Approximate values from a learned model for possibly hypothetical materials.

With ML-r2SCAN with HSE06 band edges, we obtain for a K_Ba center in monoclinic BaN₁₀Si₇ (Pc) (Δμ at the growth limit of lowest defect ΔH_f) (remark: further charges may be stable) an energy of formation for net charge -1 with the electron chemical potential at the VBM of 2.67 eV.

With ML-r2SCAN with HSE06 band edges, we obtain for V on Ir's site in InGaIr2Se5 (P21) (in the growth that favours it most) (remark: further charges may be stable) an energy of formation for net charge -1 with the electron chemical potential at the VBM of 1.62 eV.

With ML-r2SCAN with HSE06 band edges, we obtain for a V_Se center in monoclinic Cu₂GaS₂Se₂Zn (C2) (Δμ at the growth limit of lowest defect ΔH_f) (remark: further charges may be stable) an energy of formation for net charge -1 with the electron chemical potential at the VBM of 2.90 eV.

Calculations on a Si_Ga center in hexagonal gallium phosphide (GaP) (P6₃mc) (Δμ at the growth limit of lowest defect ΔH_f) with ML-r2SCAN with HSE06 band edges (remark: further charges may be stable) yield an energy of formation for net charge -1 with the electron chemical potential at the VBM of 3.57 eV.

Calculations on a Hᵢ center in monoclinic BiHO₆Te₂ (Cc) (Δμ at the growth limit of lowest defect ΔH_f) with ML-r2SCAN+rVV10 with HSE06 band edges (remark: further charges may be stable) yield an energy of formation for net charge -1 with the electron chemical potential at the VBM of 3.95 eV.

Calculations on a Pb_Bi center in orthorhombic Ba₂Bi₂Mg (Cmc2₁) (Δμ at the growth limit of lowest defect ΔH_f) with ML-r2SCAN+rVV10 with HSE06 band edges (remark: further charges may be stable) yield an energy of formation for net charge -1 with the electron chemical potential at the VBM of 0.99 eV.

With ML-r2SCAN+rVV10 with HSE06 band edges, we obtain for interstitial H in MgCd2ZnSe4 (I-4) (in the growth that favours it most) (remark: further charges may be stable) an energy of formation for net charge -1 with the electron chemical potential at the VBM of 3.86 eV.

With ML-r2SCAN with HSE06 band edges, we obtain for a N_O center in triclinic Ca₂O₁₀Si₂TiZr (P1̄) (Δμ at the growth limit of lowest defect ΔH_f) (remark: further charges may be stable) an energy of formation for net charge -1 with the electron chemical potential at the VBM of 4.67 eV.